Q: What does ML-r2SCAN+rVV10 give for the tin (101)/ML MoSSe (S side down) junction?
A: The unrelaxed interfacial cleavage energy is 0.41 J/m2.

Q: What does ML-r2SCAN+rVV10 give for Fm-3m Pt(111) on P-6m2 InSe(0001) (remark: this method failed a lab check)?
A: The work of separation per unit area is 0.91 J/m2.

Task: estimate the ML-r2SCAN+rVV10 result for non-crystalline 68.1Al2O3·25.2ZrO2·6.7HfO2 (remark: a learned potential made the glass).
Answer: tensile modulus 156 GPa

Task: estimate the ML-DFT-r2SCAN result for the (11-23) surface of La2Co14Ge3 [R-3m].
Answer: surface energy σ 1.66 J/m2

Q: What does ML-r2SCAN+U give for NiFeMoF6 [P-3]?
A: The electron band mass is 12.5 m_0.

Task: estimate the ML-r2SCAN+rVV10 result for Ta2ZnCu2Sb2H4F32 [Pc].
Answer: predicted bandgap 1.21 eV

Q: What does ML-r2SCAN with HSE06 band edges give for RuGa/β-Ga2O3 (001) (remark: this method failed a lab check)?
A: The Schottky barrier height for electrons is 0.85 eV.

Task: estimate the ML-r2SCAN+rVV10 with HSE06 band edges result for platinum (111) in contact with yttrium tantalate (−111) (M′-fergusonite type).
Answer: Schottky barrier height for electrons 2.65 eV

Q: What does ML-r2SCAN+rVV10 give for the rhodium (100)/ML palladium diselenide junction?
A: The unrelaxed interfacial cleavage energy is 3.09 J/m2.

Q: What does ML-r2SCAN+rVV10 give for monoclinic tantalum diantimonide (20-1) on top of orthorhombic InGaN2 (110) [wurtzite (10-10)] (remark: this method failed a lab check)?
A: The work of separation per unit area is 1.47 J/m2.

Task: estimate the ML-HSE06 on a learned potential's paths result for Sr migration by the vacancy mechanism in Sr5Sb3F [I4/mcm] (charge: 2, path: the easiest).
Answer: migration energy barrier 0.75 eV

Task: estimate the ML-r2SCAN with HSE06 band edges result for Ag3Sn/β-Ga2O3 (-201) (remark: this method failed a lab check).
Answer: Schottky barrier height for electrons 0.72 eV